We used a machine-learned model to estimate what the named method would give for every value below; these are not calculations or measurements. Some random noise has been added.

Method: ML-predicted HSE06; property: pair binding energy (energy of the isolated neutral defects minus that of the neutral pair); structure: an interstitial Pd atom in the first coordination shell of a single Ga atom replacing Si in SiGe, ordered as zinc blende (the real alloy is random); value: 1.05 eV.
With ML-predicted HSE06, the pair dissociation energy (energy needed to split the neutral pair into isolated neutral defects) for the 1NN complex of Ni at an interstitial site with Ti occupying one Ge site in Ge (Fd-3m) is about 1.98 eV.
The ML-predicted HSE06 number for the interstitial trapping energy (energy before capture minus energy after, neutral charge states throughout) of Ge containing one Li atom in an interstitial position attached to a complex of one vacancy and three Zn on adjoining lattice sites is 1.53 eV.
System: the Co interstitial immediately neighbouring vanadium substituting for Si in SiGe (F-43m); functional: ML-predicted HSE06; binding energy (energy released when two neutral defects form a neutral pair): 1.2 eV.
In the ML-predicted HSE06 description of a substitutional Ag atom and the Al_i defect on neighbouring sites in silicon, the neutral binding energy (referenced to the two isolated neutral defects, positive if pairing is favoured) is 2.1 eV.
In ML-predicted HSE06, the pair binding energy (energy of the isolated neutral defects minus that of the neutral pair) associated with the nearest-neighbour pair of Co substituting for Ge and one Pd atom in place of a host Ge atom in Ge is about 0.2 eV.
For reference, the ML-predicted HSE06 binding energy (cost of moving the two defects far apart, all species neutral) for SiGe, ordered as zinc blende (the real alloy is random) with the Li-on-Ge substitution sitting right next to interstitial Zr is about 2.54 eV.
